Approximate values: calculated results with some random noise added.

Next is Zr on Sc's site next to Zr on Sc's site in cubic Sc2O3 (Ia-3), where approximate PBE0 puts the binding energy (positive if they attract) (Zr_Sc(-1) + Zr_Sc(0) → Zr_Sc–Zr_Sc(-1)) at about 0.47 eV.
According to approximate PBE0, the binding energy (positive if they attract) (F_O(+1) + Zn_Sn(-2) → F_O–Zn_Sn(-1)) for the zinc-fluorine pair (Zn_Sn–F_O) in cassiterite (SnO₂) equals about 1.4 eV.
The approximate HSE06 functional places the binding energy (positive if they attract) (Fermi level at the conduction band's bottom) for Ge on Si's site next to O on N's site in beta-Si3N4 (P63/m) (remark: the host may rearrange around Ge_Si–O_N(-3); some electrons of Ge_Si–O_N(-3) may be the host's own; the host may rearrange around O_N(-3); some electrons of O_N(-3) may be the host's own) at about -0.85 eV.
The approximate HSE06 number for the binding energy (positive if they attract) (Fermi level at the valence band's top) of the oxygen-gallium pair (Oᵢ–Ga_Ge) in diamond-cubic Ge (Fd3̄m, cubic) is about -0.3 eV.
The short answer is that the approximate PBE0 binding energy (positive if they attract) (Hf_Al(0) + Zr_Al(0) → Hf_Al–Zr_Al(0)) for the zirconium-hafnium pair (Zr_Al–Hf_Al) in wurtzite AlN is about 1.24 eV.
[approximate HSE06] The binding energy (positive if they attract) (Fermi level at the valence band's top) for Se on As's site next to Sn on Ga's site in zinc-blende GaAs (F-43m) is about -0.11 eV.
In approximate HSE06, the binding energy (positive if they attract) (v_As(-1) + H_i(-1) → v_As–H_i(-2)) associated with the hydrogen-vacancy pair (Hᵢ–Vac_As) in zincblende GaAs (F4̄3m, cubic) (remark: v_As–H_i(-2) can rearrange into a lower defect; v_As–H_i can rearrange into a lower defect; v_As can rearrange into a lower defect) is about 1.32 eV.
Within the approximate PBE0 approximation, the binding energy (positive if they attract) (Ga_Mg(+1) + v_Mg(0) → Ga_Mg–v_Mg(+1)) for Ga on Mg's site next to a vacancy of Mg in MgO (Fm-3m) takes the value about 0.02 eV.
Using approximate HSE06, we find that the binding energy (positive if they attract) (Fermi level at the conduction band's bottom) for the iron-boron pair (Fe_Ga–B_Ga) in wurtzite GaN is 0.1 eV.
The binding energy (positive if they attract) (P_Si(+1) + v_N(-1) → P_Si–v_N(0)) obtained with approximate PBE0 for the vacancy-phosphorus pair (Vac_N–P_Si) in β-Si₃N₄ (remark: P_Si–v_N can rearrange into a lower defect) is 2.08 eV.
As for the lanthanum-lanthanum pair (La_Al–La_Al) in α-Al₂O₃ (R3̄c, rhombohedral), the binding energy (positive if they attract) (La_Al(0) + La_Al(+1) → La_Al–La_Al(+1)) with approximate r2SCAN comes out at about 0.02 eV.
Property: binding energy (positive if they attract) (Fermi level at mid-gap); system: the aluminum-aluminum pair (Al_Zr–Al_Zr) in baddeleyite (ZrO₂); approximate HSE06 value: about -0.14 eV.
